* Heusler Fe2MnSi, (110) facet: ML-r2SCAN work function Φ 4.70 eV
* Al9Sb7Te3 (Cm): ML-r2SCAN+rVV10 isotope-pure κ_ph at T = 300 K, averaged over directions (BTE, r2SCAN) 11.3 W/mK
* Cs2NaAs3O9 (#176): ML-r2SCAN m_e* 0.54 m_e
* Sr0.5Ba0.5TiO3/BiAlO3 heterojunction, coherently strained to (001)-oriented LSAT: an ML model of a dielectric-dependent hybrid+SOC (remark: this method failed a lab check) CBO (BiAlO3 relative to Ba0.5Sr0.5TiO3) -0.15 eV
* IrPtBe4 (#22): ML-r2SCAN modulus of rigidity 103 GPa
* Sb3TeSe6 (#11), (20-1) facet: an ML model of the study of adsorption in HSE06+D4 (starting from r2SCAN's structures) HSE06+D4 adsorption energy of carbon 4.52 eV
* K2USi4O12 (#2): ML-HSE06 predicted band gap 4.51 eV
* BiAsTe3 (#12), (010) facet, from the bulk band edges: ML-HSE06 ionization potential 5.04 eV
* BiF5 (#87), substitutional hafnium impurity at the bismuth site (HfBi): ML-r2SCAN+rVV10 with HSE06 band edges (remark: further charges may be stable) (0/1-) defect level above the top of the valence band 2.83 eV
* Ga0.75In0.25P/Al0.5Ga0.5As0.125P0.875 heterojunction, coherently strained to (001)-oriented AlAs0.6875P0.3125: ML-HSE06+SOC (remark: this method failed a lab check) VBO (In0.25Ga0.75P relative to Al0.5Ga0.5As0.125P0.875) 0.16 eV
* Al4LiCr (#123): ML-r2SCAN predicted band gap 0.00 eV
* Sr0.5Ba0.5ZrO3/BaSnO3 heterojunction, coherently strained to (001)-oriented LaYO3: an ML model of a dielectric-dependent hybrid+SOC (remark: this method failed a lab check) CBO (BaSnO3 relative to Ba0.5Sr0.5ZrO3) -2.68 eV